Surrogate-model predictions

Im-3m K(110) on Cmcm ScGe2(021) by surrogate r2SCAN+rVV10 -> work per unit area to separate the interface into two free surfaces 1.13 J m⁻²
α-W(110) covered by Ir3Si(001) by surrogate r2SCAN+rVV10 -> work per unit area to separate the interface into two free surfaces 6.68 J m⁻²
TiO2(110) (P42/mnm) covered by CrO2(100) by surrogate r2SCAN+rVV10 (remark: this method failed a lab check: work of separation) -> work per unit area to separate the interface into two free surfaces 1.09 J m⁻²
hexagonal MoTe2(0001) covered by NbRh3(111) by surrogate r2SCAN+rVV10 (remark: this method failed a lab check: work of separation) -> work per unit area to separate the interface into two free surfaces 1.68 J m⁻²
GaAs(100) covered by ThTe(110) by surrogate r2SCAN+rVV10 (remark: this method failed a lab check: work of separation) -> work per unit area to separate the interface into two free surfaces 1.57 J m⁻²
Zr(0001) covered by Nb21S8(100) by surrogate r2SCAN+rVV10 -> work per unit area to separate the interface into two free surfaces 3.6 J m⁻²
P42/mnm CoF2(100) on Cmce P(010) by surrogate r2SCAN+rVV10 -> work per unit area to separate the interface into two free surfaces 0.29 J m⁻²
Ru(0001) covered by Pt2B(0001) by surrogate r2SCAN+rVV10 -> work per unit area to separate the interface into two free surfaces 4.42 J m⁻²